Estimates for ideal, clean interfaces

Within ML-estimated r²SCAN+rVV10, tetragonal NbAs (001)/bcc W (100) is found to have a work of separation of 4.8 J/m².

α2-Ti₃Al (101̄0)/zircon-type HfSiO₄ (110) was studied in ML-estimated r²SCAN+rVV10 (remark: this method failed a lab check: work of separation), where its work of separation equals 2.1 J/m².

cubic ZrIr₃ (111)/delafossite PtCoO₂ (0001) was studied in ML-estimated r²SCAN+rVV10, where its work of separation equals 6.3 J/m².

TiN(001) on CeO2(110) (fluorite structure) was studied in ML-estimated r²SCAN+rVV10 (remark: this method failed a lab check: a work of adhesion's change between two substrates), where its work of separation equals 2 J/m².

Within ML-estimated r²SCAN+rVV10, the Sc-terminated aluminium diboride-structured ScB₂ (0001)–Ni (001) interface (remark: this method has passed no lab check, and failed one on pairs that react) is found to have a work of separation of 4.5 J/m².

Within ML-estimated r²SCAN+rVV10, tetragonal MoSi₂ (001)/orthorhombic Nb₂B₃ (111) is found to have a work of separation of 3.5 J/m².

Within ML-estimated r²SCAN+rVV10, trigonal Sc₂C (0001)/hexagonal MgB₂ (0001) is found to have a work of separation of 4.7 J/m².

Within ML-estimated r²SCAN+rVV10, P63/m Si3N4(10-10) on F-43m AgI(110) is found to have a work of separation of 0.7 J/m².

Within ML-estimated r²SCAN+rVV10, rhombohedral CuInO₂ (011̄2)/cubic GaSb (110) is found to have a work of separation of 1 J/m².

monoclinic MgV₂O₆ (101̄)/monoclinic CaTiSiO₅ (100) was studied in ML-estimated r²SCAN+rVV10, where its work of separation equals 1.2 J/m².

Within ML-estimated r²SCAN+rVV10, P4/mbm Hf3Si2(110) on I4/mmm TiAl3(101) is found to have a work of separation of 3.9 J/m².

Within ML-estimated r²SCAN+rVV10, hexagonal Ti₃Se₄ (101̄0)/tetragonal CdZnTe₂ (112) [zincblende (110)] (remark: this method failed a lab check: work of separation) is found to have a work of separation of 0.7 J/m².

Within ML-estimated r²SCAN+rVV10, R-3m GeSb2Te4(0001) on P21/c PrCuS2(001) is found to have a work of separation of 0.3 J/m².

orthorhombic Rb₂Se₃ (110)/trigonal CaI₂ (0001) was studied in ML-estimated r²SCAN+rVV10, where its work of separation equals 0.2 J/m².

Cmcm Nb2B3(010) on Im-3m Mo(100) was studied in ML-estimated r²SCAN+rVV10, where its work of separation equals 6.9 J/m².

Within ML-estimated r²SCAN+rVV10, fcc Au (110)/trigonal Ti₃O (101̄1) is found to have a work of separation of 4.1 J/m².